These calculated values have been blurred a little, so none is exact

* α-Al2O3, interstitial O atom and Ge substituting for Al side by side: approximate HSE06 transition level above valence band (+1/-1) 3.33 eV
* Hf0.5Zr0.5O2 in hafnia's polar orthorhombic form, with Hf and Zr in alternate (001) planes, extra, interstitial O atom: approximate HSE06 (remark: the host may rearrange around O_i(+2)) +2/0 level, VBM-referenced 1.49 eV
* bulk hexagonal BN, vacancy left by a missing N atom and C occupying one B site side by side: approximate HSE06 (remark: C_B–v_N can rearrange into a lower defect) transition level above valence band (+2/+1) 1.46 eV
* wurtzite AlN [P63mc], manganese replacing an aluminum atom: approximate HSE06 transition level above valence band (0/-1) 2.31 eV
* monoclinic HfO2, complex of Al in place of one Hf atom and an In atom occupying a Hf site: approximate HSE06 (remark: the host may rearrange around Al_Hf–In_Hf(+1); a lower state of Al_Hf–In_Hf(+1) may be missing; the host may rearrange around Al_Hf–In_Hf(0)) position of the +1/0 level above the VBM 0.8 eV
* hafnon, HfSiO4, N on O's site next to Si on Hf's site: approximate HSE06 (-2/-3) level measured from the valence band maximum 6.78 eV